Machine-learned estimates follow: all values approximate what the named method would give, and none is a calculation or measurement. Some random noise has been added.

For wurtzite AlN containing an extra H atom between lattice sites and Ba occupying one Al site as nearest neighbours, the ML-HSE06 pairing energy (isolated neutral defects minus neutral pair, positive if bound) is about 4.6 eV.
For interstitial N and the Mo_Ti substitutional defect side by side in tetragonal SrTiO3 (remark: all defects neutral), the ML-HSE06 pairwise binding energy is 1.5 eV.
We consider zinc-blende CdTe with P at a site normally held by Te sitting right next to one Bi atom in place of a host Te atom (remark: all defects neutral), for which the ML-HSE06 defect-defect binding energy is 0.23 eV.
Our ML-HSE06 estimate of the binding energy (drop in energy from two distant neutral defects to one neutral pair) for As occupying one O site next to a vacancy left by a missing O atom in HfZrO4 (Pc) is 3.3 eV.
The ML-HSE06 prediction for the binding energy (energy released when two neutral defects form a neutral pair) of Y2O3 (Ia-3) with N on the O sublattice sitting right next to a single Sb atom replacing O is 1.85 eV.
Q: What is the ML-HSE06 pair stabilization energy (energy saved by combining two neutral defects into a neutral complex) for Si at a site normally held by Hf and an extra Ta atom between lattice sites on neighbouring sites in monoclinic HfO2? A: 3.8 eV.
System: interstitial vanadium captured by a vacancy on the Zn sublattice in ZnTe; functional: ML-HSE06; binding energy (neutral pair relative to its separate neutral parts, positive if bound): 4.12 eV.
For Si2N2O (Cmc21) with an interstitial Mn atom sitting right next to H substituting for O, the pair binding energy (neutral charge states, negative if unbound) expected from ML-HSE06 is 3.7 eV.
If ML-HSE06 is used for the B interstitial and Bi at a site normally held by Si on neighbouring sites in Si3N4, the resulting binding energy (drop in energy from two distant neutral defects to one neutral pair) is 4.7 eV.
With ML-HSE06, the binding energy (cost of moving the two defects far apart, all species neutral) for a vacancy left by a missing Sb atom adjacent to a single Bi atom replacing Ga in zinc-blende GaSb is 2.90 eV.
Property: binding energy (energy released when two neutral defects form a neutral pair); system: a single Be atom replacing B and Mo at an interstitial site in adjacent positions in the zinc-blende BAs lattice; ML-HSE06 value: about 2.6 eV.
Density functional theory with ML-HSE06 puts the neutral-state binding energy for substitutional Bi on the O site adjacent to the Nb-on-Ti substitution in TiO2 (P42/mnm) at 1.2 eV.
Question: For Nb at an interstitial site paired with the O_As substitutional defect at nearest-neighbour distance in zinc-blende GaAs (remark: all defects neutral), what is the binding energy in ML-HSE06? Answer: 1.8 eV.
Q: What is the ML-HSE06 binding energy (cost of moving the two defects far apart, all species neutral) for the 1NN complex of the Fe_Zr substitutional defect with interstitial O in ZrSiO4? A: 1.3 eV.
